ML-r2SCAN+rVV10 predicts that TlRhNiO$_6$ (space group P4mm, tetragonal) has an E$_{form}$ of -0.70 eV atom⁻¹.

ML-vdW-DF3-opt2 gives Ag$_3$RhBr$_2$F$_6$ (space group C2/m, monoclinic) an E$_{form}$ of -1.14 eV atom⁻¹.

ML-r2SCAN predicts that MgZnI$_4$ (space group I4$_1$cd, tetragonal) has an E$_{form}$ of -0.91 eV atom⁻¹.

ML-r2SCAN gives gallium orthophosphate (space group P$\bar{4}$3m, cubic) an E$_{form}$ of -2.25 eV atom⁻¹.

ML-r2SCAN gives ScCoRuIn (space group Pmmm) an E$_{form}$ of -0.28 eV atom⁻¹.

ML-r2SCAN predicts that Ba$_2$Co$_7$Al (space group P$\bar{4}$m2, tetragonal) has an E$_{form}$ of 0.15 eV atom⁻¹.

ML-r2SCAN predicts that Ba4SrPd2 (space group Ima2) has an E$_{form}$ of -0.34 eV atom⁻¹.

ML-r2SCAN+rVV10 predicts that Ce1 Cu2 Se4 Tl2 (space group C2/m, #12) has an E$_{form}$ of -0.88 eV atom⁻¹.